Estimates, from a fitted model

# ML-estimated volume modulus [gigapascals]; ML-estimated atomic volume [Å³]; ML-estimated formation energy [eV/atom]
Na2SrV2FeS8 = 29.0, 22, -1.2
Er2Hf4N6Si = 212, 12.7, -1.8
Si2ZnB2Rh5 = 230, 12.0, -0.64
Ti6Se5 = 78, 18.2, -1.2
Hf5Ga3CoPb2 = 120, 19.3, -0.47
Al2Ni = 122, 14.6, -0.47
Li2MnNi = 48.9, 13.9, -0.04
Fe0.7Ba0.3 = 42.2, 22, 0.17
Mg3Sb1.98Te0.02 [P-3m1] = 38.7, 26, -0.49
SmTa3Cl12F6 = 14.2, 24, -2.3
Na3LiP2O7 = 48.8, 11.9, -2.6
La4TmV5O20 = 109, 14.0, -3.2
Mn4Nb2S9 = 62, 19.0, -1.1
Na(RhSb3)4 = 93, 24, -0.33
Rb2SiClF5 = 17.9, 19.0, -3.1
Ce3Y5O12 = 134, 15.2, -3.9
ZnH2SeO5 = 49.8, 10.6, -1.2
B0.2944Ni3O0.0256Pr = 128, 14.4, -0.39
EuH2Si2O6 = 64, 11.9, -2.7
MnH2SeO5 = 37.6, 11.1, -1.2
praseodymium trihydride = 75, 10.9, -0.60
Ba2Ca6Pd10O27 = 143, 12.1, -1.6
ZnP = 80, 17.5, -0.30
Sn2Te4Pb = 34.2, 32, -0.30